Machine-learning estimates, not calculations

Compound & Space group & System & Theory & Remark & Ε(-2/-3) referenced to the valence band edge [eV] \\
\hline
wurtzite AlN & P63mc & complex of As replacing a N atom and a C_Al substitution & surrogate HSE06 & shallow levels aren't counted & 5.02 \\